Machine-learning estimates, not calculations

zinc-blende InP, Ta at a site normally held by In in the first coordination shell of the Cu_In substitutional defect by estimated HSE06 => binding energy (positive if they attract) (between neutral defects) 2.63 eV
monoclinic HfO2, Ta on the Hf site paired with Ti replacing a Hf atom by ML-HSE06 => energy gain upon Ta_Hf(+1) + Ti_Hf(+1) → Ta_Hf–Ti_Hf(+2) -0.12 eV
zircon, ZrSiO4, complex of an extra Fe atom between lattice sites and the Sr_Si substitutional defect at nearest-neighbour separation by estimated HSE06 => binding energy of the neutral pair 5.05 eV
hexagonal La2O3 [P-3m1], complex of aluminum substituting for lanthanum and zinc on the lanthanum site by ML-predicted HSE06 => complex binding energy for total charge 0 0.33 eV
h-BN, nearest-neighbor pair of Hf substituting for B and a Be_B substitution by surrogate HSE06 => reaction energy gain for Be_B(-1) + Hf_B(+1) → Be_B–Hf_B(0) 1.21 eV
cubic diamond (C), single Se atom replacing C directly beside one Al atom in place of a host C atom by estimated HSE06 => defect-pair binding energy for Al_C(-1) + Se_C(+1) → Al_C–Se_C(0) 1.04 eV
cubic In2O3, Se on O's site next to Si on In's site by ML-HSE06 => binding energy with the Fermi level at the conduction band's bottom 0.65 eV
hexagonal GaN, F interstitial as a nearest neighbour of a single N vacancy by ML-estimated HSE06 => neutral complex dissociation energy 4.13 eV
monoclinic Ga2O3, Se substituting for O beside substitutional B on the Ga sublattice by ML-estimated HSE06 => pair binding energy (B_Ga(0) + Se_O(+4) → B_Ga–Se_O(+4)) 1.66 eV
HfZrO4 [Pc], Ge on Zr's site next to Zn on Hf's site, an ordered alloy by ML-estimated HSE06 => neutral complex dissociation energy 0.62 eV
InGaZnO4 [P2/m], Zr in place of one Ga atom next to a Mn interstitial, an ordered alloy by estimated HSE06 => pair binding energy for a Fermi level at the conduction band's bottom 0.2 eV
zinc-blende AlAs, single P atom replacing Al adjacent to the C interstitial by ML-HSE06 => energy gain upon P_Al(0) + C_i(0) → P_Al–C_i(0) 2.3 eV
β-SiC, nearest-neighbour pair of the S_C substitutional defect and an extra K atom between lattice sites by ML-estimated HSE06 => defect-pair binding energy for S_C(+2) + K_i(+1) → S_C–K_i(+3) -1.01 eV
HfSiO4 [I41/amd], Mg on Hf's site next to Y on Hf's site by surrogate HSE06 => binding energy at E_F = the conduction band's bottom -0.6 eV
c-Si, Mn interstitial immediately neighbouring Co at an interstitial site by surrogate HSE06 => binding energy for all-neutral constituents 0.75 eV
cuprite Cu2O, C_O-Sc_Cu complex by ML-HSE06 => pair binding energy (C_O(-1) + Sc_Cu(+2) → C_O–Sc_Cu(+1)) 1.62 eV
bixbyite Y2O3, first-neighbour pair formed by Fe substituting for Y and the Ge-on-Y substitution by ML-estimated HSE06 => binding energy (positive if they attract) (Fe_Y(+1) + Ge_Y(+1) → Fe_Y–Ge_Y(+2)) 0.28 eV
SiGe, ordered as zinc blende (the real alloy is random), first-neighbour pair formed by an extra K atom between lattice sites and one O atom in an interstitial position by ML-HSE06 => binding energy with pair and constituents neutral 0.35 eV
monoclinic ZrO2, As_Zr substitution paired with substitutional Lu on the Zr sublattice by ML-estimated HSE06 => equilibrium binding energy at the conduction band's bottom -0.37 eV
α-quartz SiO2, nearest-neighbour configuration of the B_Si substitutional defect and one Na atom in place of a host Si atom by surrogate HSE06 => binding energy for B_Si(-1) + Na_Si(-2) → B_Si–Na_Si(-3) -0.32 eV
wurtzite AlN, single Fe interstitial paired with substitutional Sr on the Al site at nearest-neighbour distance by surrogate HSE06 => binding energy, neutral complex from neutral partners 3.22 eV
litharge-type SnO, one N atom in place of a host O atom as a nearest neighbour of a single Cr interstitial by surrogate HSE06 => binding energy of the +1 complex 0.93 eV
zinc-blende GaAs [F-43m], nearest-neighbour configuration of the Mn_i defect and an empty Ga lattice site by ML-HSE06 => pair binding energy (v_Ga(-3) + Mn_i(+1) → v_Ga–Mn_i(-2)) 1.96 eV
2H-WS2, Ga substituting for S next to a single Co interstitial by ML-estimated HSE06 => complex binding energy with E_F at the conduction band's bottom 1.1 eV